Learned estimates of DFT results for known or invented materials:

P212121 KAs (001)/P-62m CaAgAs (10-10) heterostructure / ML-r2SCAN+rVV10 with HSE06 band edges / valence offset (film less substrate): -0.80 eV
P21 HfZrO4 (001) [ferroelectric hafnia (100)]/P42/mnm SnO2 (110) heterostructure / ML-r2SCAN+rVV10 with HSE06 band edges / valence offset (film less substrate): -0.11 eV
Fd-3m Si (100)/Pnma MoO3 (100) heterostructure / ML-r2SCAN+rVV10 with HSE06 band edges / valence offset (film less substrate): 2.49 eV
Fm-3m SrS (100)/P63mc ZnSe (0001)A heterostructure / ML-r2SCAN+rVV10 with HSE06 band edges / valence offset (film less substrate): -0.75 eV
I41/amd ScPO4 (110)/R-3m Bi2Te3 (0001) heterostructure / ML-r2SCAN+rVV10 with HSE06 band edges / valence offset (film less substrate): -4.00 eV
P-3m1 CaMg2As2 (0001)/Pnma Ca2Si (001) heterostructure / ML-r2SCAN+rVV10 with HSE06 band edges / valence offset (film less substrate): -0.95 eV
P21/m Bi2In4S9(001) on P42/mbc SeO2(100) / ML-r2SCAN+rVV10 with HSE06 band edges / valence offset (film less substrate): 2.65 eV
Pm-3m SrTiO3(110) on Fd-3m Ge(100) / ML-r2SCAN+rVV10 with HSE06 band edges / valence offset (film less substrate): -3.37 eV
P-3m1 La2O3(01-11) on Fm-3m BaTe(100) / ML-r2SCAN+rVV10 with HSE06 band edges / valence offset (film less substrate): -1.92 eV
P3121 Te(10-10) on Pnma SrCaGe(100) / ML-r2SCAN+rVV10 with HSE06 band edges / valence offset (film less substrate): 0.01 eV
P-3m1 BaMg2Bi2 (0001)/Pm-3m KMnF3 (100) heterostructure / ML-r2SCAN+rVV10 with HSE06 band edges / valence offset (film less substrate): 3.35 eV
P4/nmm BiOBr(001) on F-43m LiAlSi(100) / ML-r2SCAN+rVV10 with HSE06 band edges / valence offset (film less substrate): -3.27 eV
Fd-3m MgAl2O4 (100)/Aea2 Si2CN4 (100) heterostructure, fit 2 / ML-r2SCAN+rVV10 with HSE06 band edges / valence offset (film less substrate): -1.56 eV
Fd-3m ZnCr2O4(111) on C2/c LaNbO4(110) / ML-r2SCAN+rVV10 with HSE06 band edges / valence offset (film less substrate): 0.93 eV
R3m MoS2 (0001)/Fdd2 Ag2O3 (010) heterostructure / ML-r2SCAN+rVV10 with HSE06 band edges / valence offset (film less substrate): 0.93 eV
F-43m ZnS (110)/F-43m AlAs (110) heterostructure / ML-r2SCAN+rVV10 with HSE06 band edges / valence offset (film less substrate): -1.20 eV